Estimated by a model fitted to DFT

[ML-predicted HSE06 hybrid DFT] alpha-gallium(III) nitride, C at an interstitial site neighboring F incorporated on the N sublattice: complex binding energy for F_{N}^{+} + C_{i}^{0} → (F_{N}-C_{i})^{+} (positive = bound) = 2.34 eV
[ML-predicted HSE06 hybrid DFT] rutile titania in P4_2/mnm, Be incorporated on the Ti sublattice neighboring As incorporated on the O sublattice: complex binding energy for Fermi level at the host's own trapped hole's level (positive = bound) = 2.12 eV
[estimated HSE06 hybrid DFT] diamond cubic Si in Fd-3m, interstitial Fe next to interstitial H: complex binding energy for Fe_{i}^{+} + H_{i}^{-} → (Fe_{i}-H_{i})^{0} (positive = bound) = 1.53 eV
[ML-estimated HSE06 hybrid DFT] monoclinic HfO2 in P21/c, Nb on Hf's site next to Ta on Hf's site: complex binding energy for Fermi energy at the conduction band edge (positive = bound) = -0.07 eV
[surrogate HSE06 hybrid DFT] quartz (silicon dioxide) in P3_221, Zn incorporated on the Si sublattice neighboring Fe incorporated on the Si sublattice: complex binding energy for Fe_{Si}^{0} + Zn_{Si}^{-} → (Fe_{Si}-Zn_{Si})^{-} (positive = bound) = 1.09 eV
[ML-HSE06 hybrid DFT] cuprite dicopper oxide, W incorporated on the Cu sublattice neighboring Sn incorporated on the Cu sublattice: complex binding energy for Sn_{Cu}^{+} + W_{Cu}^{+} → (Sn_{Cu}-W_{Cu})^{2+} (positive = bound) = -0.45 eV
[ML-estimated HSE06 hybrid DFT] zinc-blende gallium(III) arsenide in F-43m, Mn at an interstitial site neighboring Mg incorporated on the Ga sublattice: complex binding energy for Mg_{Ga}^{-} + Mn_{i}^{2+} → (Mg_{Ga}-Mn_{i})^{+} (positive = bound) = 0.87 eV
[ML-estimated HSE06 hybrid DFT] 3C-SiC in F-43m, N on C's site next to interstitial F: complex binding energy for neutral defects (positive = bound) = 3.07 eV